Estimates for ideal, clean interfaces

Formula & Functional & Remark & Result \\
\hline
hexagonal Zr(10$\bar{1}$1)/orthorhombic Sr$_{3}$P$_{4}$(110) & ML-predicted r2SCAN+rVV10 & this method failed a lab check: work of separation & interface separation energy 2.37 J/m2 \\
hexagonal TaB$_{2}$(10$\bar{1}$1)/monoclinic TaSe$_{3}$(001) & ML-predicted r2SCAN+rVV10 & - & interface separation energy 0.92 J/m2 \\
fcc Ag(111)/rhombohedral NaHF$_{2}$(11$\bar{2}$0) & ML-predicted r2SCAN+rVV10 & this method failed a lab check: work of separation & interface separation energy 0.37 J/m2 \\
B2 PrMg(100)/orthorhombic Sr$_{2}$Si(001) & ML-predicted r2SCAN+rVV10 & this method failed a lab check: work of separation & interface separation energy 1.11 J/m2 \\
hexagonal Pd$_{2}$Ge(11$\bar{2}$1)/orthorhombic Zr$_{3}$AlN(001) & ML-predicted r2SCAN+rVV10 & - & interface separation energy 3.32 J/m2 \\
YAlO$_{3}$(001)–Pb(001) interface & ML-predicted r2SCAN+rVV10 & this method failed a lab check: a work of adhesion's change between two substrates & work of interfacial separation per unit area 0.5 J/m2 \\
rock-salt KI(110)/orthorhombic Ba$_{2}$ZnAs$_{2}$(010) & ML-predicted r2SCAN+rVV10 & - & interface separation energy 0.43 J/m2 \\
P-421m AgYTe2(001) on Pnma LaBO3(101) & ML-predicted r2SCAN+rVV10 & - & interface separation energy 0.98 J/m2 \\